crystalline Ti3VN4 on amorphous ZrO2 | ML-DFT (r2SCAN) (remark: a learned potential made the glass) | unrelaxed work of separation: 1.91 J/m²
orthorhombic In2GaN3 (Cmc21) | ML-DD-RSH-CAM with spin-orbit coupling | estimated band gap: 1.52 eV